Neural-network predictions for real and hypothetical materials:

Ta₃N₅(110)–K(110) interface
functional: ML-r2SCAN+rVV10
remark: this method failed a lab check
interfacial cleavage energy: 0.80 J m⁻²

InTaO₄(010)–V(110) interface
functional: ML-r2SCAN+rVV10
remark: this method failed a lab check
interfacial cleavage energy: 3.12 J m⁻²

Bi(0001) on Ti5Si3(10−10) (Mn5Si3 structure)
functional: ML-r2SCAN+rVV10
remark: this method failed a lab check
interfacial cleavage energy: 1.27 J m⁻²

LaScO₃(100)–Bi(0001) interface
functional: ML-r2SCAN+rVV10
remark: this method failed a lab check
interfacial cleavage energy: 0.40 J m⁻²

Os(0001) on LaB6(111) (calcium hexaboride structure)
functional: ML-r2SCAN+rVV10
remark: this method failed a lab check
interfacial cleavage energy: 3.05 J m⁻²

Sb(0001) on VC(001) (rock salt structure)
functional: ML-r2SCAN+rVV10
remark: this method failed a lab check
interfacial cleavage energy: 0.61 J m⁻²

ZrN(110)–Pt(111) interface
functional: ML-r2SCAN+rVV10
remark: this method failed a lab check
interfacial cleavage energy: 4.19 J m⁻²

Tl(0001) on CoSi(110) (FeSi structure)
functional: ML-r2SCAN+rVV10
remark: this method failed a lab check
interfacial cleavage energy: 1.30 J m⁻²

YSi(010)–Ag(111) interface
functional: ML-r2SCAN+rVV10
remark: this method failed a lab check
interfacial cleavage energy: 1.80 J m⁻²

Ta₃N₅(011)–K(110) interface
functional: ML-r2SCAN+rVV10
remark: this method failed a lab check
interfacial cleavage energy: 0.86 J m⁻²

MgB₂(10−11)–Ir(111) interface
functional: ML-r2SCAN+rVV10
remark: this method failed a lab check
interfacial cleavage energy: 3.98 J m⁻²

Cd(0001) on LiNbO3(11−20) (lithium niobate structure)
functional: ML-r2SCAN+rVV10
remark: this method failed a lab check
interfacial cleavage energy: 0.43 J m⁻²

Co(0001) on NaTaO3(001) (orthorhombic perovskite structure)
functional: ML-r2SCAN+rVV10
remark: this method failed a lab check
interfacial cleavage energy: 1.19 J m⁻²

Li₂O(111)–AgMg(110) interface
functional: ML-r2SCAN+rVV10
remark: this method failed a lab check
interfacial cleavage energy: 0.44 J m⁻²

Ti-terminated Ti₂AlN(0001)–Cr(110) interface
functional: ML-r2SCAN+rVV10
remark: this method failed a lab check
interfacial cleavage energy: 4.76 J m⁻²

PbO(001)–Nb(110) interface
functional: ML-r2SCAN+rVV10
remark: this method failed a lab check
interfacial cleavage energy: 0.91 J m⁻²